ML-r²SCAN gives Sm<sub>4</sub>N<sub>3</sub> (C2/m) an interband ε<sub>2</sub> at 1.5 eV of 7.8.